| formula | symmetry | system | functional | remark | result |
|---|---|---|---|---|---|
| Cs7AsTe2 | P2/m | - | ML-DD-r2SCANH with spin-orbit coupling | - | Eg^dir − Eg (DD-r2SCANH) 0.069 eV |
| InHfF5 | #14 | - | ML-r2SCAN meta-GGA | - | predicted aV (lowest direct gap) 1.96 eV |
| MgSb2S4 | C2/m | - | ML-r2SCAN+rVV10 | - | width of the widest forbidden frequency range between phonon bands 2 cm-1 |
| RbH2VO4 | #2 | - | ML-r2SCAN meta-GGA | - | predicted volume deformation potential of the band gap aV -0.31 eV |
| ZnO–Al0.8125In0.1875N heterointerface, strained to Al0.625Ga0.375N (10−10) | - | - | ML-HSE06+SOC | - | predicted band gap Eg of In0.1875Al0.8125N 3.46 eV |
| ordered Al1.5In1.5Ir5 | #65 | - | ML-r2SCAN meta-GGA | - | density of states at the Fermi level 0.586 per eV per atom |
| BaThRu2Si2 | #51 | - | ML-r2SCAN meta-GGA | - | Q_LSP (−ε′/ε″) at 633 nm 0.00 |
| La3Zn2Mo3O10 | #8 | - | ML-r2SCAN meta-GGA | - | net magnetic moment μ 0.000 μB per atom |
| zirconium dialuminide | #65 | - | ML-r2SCAN meta-GGA | - | F_vib(200 K) 29.6 meV per atom |
| RuSi(100)/BaWO4(001) | - | - | ML-r2SCAN+rVV10 | - | dipole potential step across the interface 1.11 eV |
| copper cadmium germanium selenide | #121 | Co-on-Ge substitution (Co_Ge) | ML-r2SCAN with HSE06 band edges | further charges may be stable | (0/-) thermodynamic transition level below the conduction band edge 0.61 eV |
| MnAu2Ge6 | #12 | - | ML-r2SCAN meta-GGA | - | minimum plasma energy ħω_p 2.43 eV |
| La12AgIr3Pd2 | #8 | - | ML-r2SCAN meta-GGA | - | largest principal plasma frequency 1.87 eV |
| Gd2Mg5Zr3Zn5In5 | #47 | - | ML-r2SCAN meta-GGA | - | ε2 at 633 nm 23.0 |
| GeSb4Te6Se | P-3m1 | - | ML-r2SCAN and r2SCAN+rVV10 | - | n_max − n_min 1.489 |
| Zr7Sc3Ga4CuAg | #166 | - | ML-r2SCAN meta-GGA | - | 11 component of the elastic stiffness tensor in Voigt notation 167 GPa |